Rough figures, taken from calculations and perturbed at random

At the approximate r2SCAN level, mobile interstitial H carrying total charge +1 in monoclinic HfO2 shows a migration enthalpy (within the (1 0 0) plane) of 0.5 eV. At the approximate r2SCAN level, diffusing Au interstitials in the -1 charge state in BN (hexagonal) shows an activation energy for migration (within the (0 0 1) plane) of 0.55 eV. At the approximate r2SCAN level, Mn on the Ir site paired with a Ir vacancy in Ir (fcc) shows a migration energy (in all three dimensions) of 3.04 eV. At the approximate HSE06 level, Be in interstitial configuration, q = +2 in Y2O3 (space group Ia-3) (bixbyite) shows a rate-limiting migration barrier (in all three dimensions) of 2.45 eV. According to approximate r2SCAN, Hf interstitial with charge +4 in rock-salt MgO (remark: 1 of the search's elastic bands or relaxations gave no result, which could hide a lower path; r2SCAN's barrier changed by +1.18 eV from the smaller supercell to the larger, so it may not be converged in the cell's size; In r2SCAN another form that isn't compact lies up to 0.4 eV below the one that the barrier counts from) has a kinetic barrier to long-range diffusion (in all three dimensions) of 3.88 eV. At the approximate HSE06 level, Br_int in the +1 charge state in hafnon, HfSiO4 shows a kinetic barrier to long-range diffusion (along [0 0 1]) of 0.24 eV. At the approximate HSE06 level, the +4 state of Ti_i in Y3Al5O12 (garnet) (remark: In r2SCAN a form with the displaced host atom further from the guest, or the host further rearranged, lies up to 0.2 eV below the lowest compact form) shows a migration barrier (in all three dimensions) of 1.53 eV. At the approximate HSE06 level, Pt_i in charge state 0 in SiGe (space group F-43m) (ordered zinc-blende) shows a kinetic barrier to long-range diffusion (in all three dimensions) of 0.77 eV.